# Properties predicted by machine learning for known or invented materials (not simulated directly)

When ScSiI in P-3m1, trigonal is calculated with ML-r²SCAN+rVV10, the formation energy is -1.00 eV per atom.
When Hg$_{5}$Cd$_{12}$SnSe$_{6}$S$_{12}$ in Cm, monoclinic is calculated with ML-r²SCAN+rVV10, the formation energy is -0.56 eV per atom.
We ran ML-r²SCAN+U and HSE06 on CrMoF7 in P21/c and found that its electronic permittivity is 2.62.
When the interface of In$_{0.4375}$Ga$_{0.5625}$Sb with In$_{0.8125}$Al$_{0.1875}$As$_{0.8125}$Sb$_{0.1875}$, (001) orientation, at the in-plane lattice constant of InAs is calculated with ML-HSE06 with spin–orbit coupling (remark: this method failed a lab check), the electron barrier from the first layer into the second is -0.54 eV.
We ran ML-r2SCAN on K$_{2}$TlBiF$_{6}$ in R3, rhombohedral and found that its electronic permittivity by r2SCAN is 2.54.
When Ga-As glass (32 at.% As, balance Ga) is calculated with ML-r²SCAN+D3 (remark: a learned potential made the glass), the formation energy is -0.41 eV/atom.
When Bi$_{8}$RhAs$_{7}$S$_{24}$ in P1, triclinic is calculated with ML-r²SCAN+rVV10, the bulk modulus is 30.1 GPa.
When hexagonal boron nitride (0001) on top of cubic Co$_{2}$MnSn(111) is calculated with ML-r²SCAN+rVV10 (remark: this method failed a lab check), the work of separation is 0.72 J/m².